Source of all values: a machine-learned model estimating the named method's output, not calculations or measurements. Some random noise has been added.

Checked the ML-estimated r2SCAN interfacial segregation energy (energy at the preferred interface site, taking the semiconductor interior as zero) for substitutional antimony on the Si site at the interface of SiGe(001) with an overlayer of NiSi₂ (remark: an idealized interface) and got -0.8 eV.
Going by ML-estimated r2SCAN, the dopant segregation energy (best interface site relative to the semiconductor interior, negative if the interface is preferred) for zinc at a site normally held by Si at the boundary between Si(001) and a film of amorphous Nb₂O₅ (remark: an idealized interface; a learned potential made the glass) should be -1.3 eV.
The ML-estimated r2SCAN result for the interfacial segregation energy of an interface between Ga (α-gallium) and Si(111) containing the Pt_i defect (remark: an idealized interface) is about -2.94 eV.
Note that the ML-estimated r2SCAN segregation energy for substitutional selenium located at the Si(110)/HfOs boundary (remark: an idealized interface) is about -1.6 eV.
